At the ML-r2SCAN+rVV10 level, CdMnIn4S8 (P-4, #81) shows a shear modulus of 17 GPa.

According to ML-r²SCAN, CuZn6Rh2 (P-62m, #189) has a shear modulus of 43 GPa.

At the ML-r²SCAN level, C2IrAgAs2Se2 (P-4m2, #115) shows a shear modulus of 37 GPa.

According to ML-r²SCAN, Sr15Zn4Ga2Sn3 (P4/mmm, #123) has a shear modulus of 17 GPa.

According to ML-r²SCAN, ZrGeZn4 (F-43m, #216) has a shear modulus of 39 GPa.

According to ML-r²SCAN, GdRu2Si (Cmcm, #63) has a shear modulus of 60 GPa.

At the ML-r²SCAN level, BeV9Zn2N3 (P4/mmm, #123) shows a shear modulus of 111 GPa.

According to ML-r²SCAN, NbMo2Al (P4122) has a shear modulus of 103 GPa.